tetragonal SrTi₃BiS₂O₅ (space group No. 129) was studied in ML-r²SCAN+U, where its estimated bandgap equals 0.00 eV.
Within ML-r²SCAN+rVV10, rhombohedral Hf₅Se₄S₄O₂ (space group No. 148) is found to have an estimated bandgap of 1.47 eV.
Within ML-r²SCAN+rVV10, rhombohedral Tl₂YInCl₆ (space group No. 146) is found to have an estimated bandgap of 3.30 eV.
triclinic K₃Hf₃AlBr₁₅F₃ (space group No. 2) was studied in ML-r2SCAN meta-GGA, where its estimated bandgap equals 3.66 eV.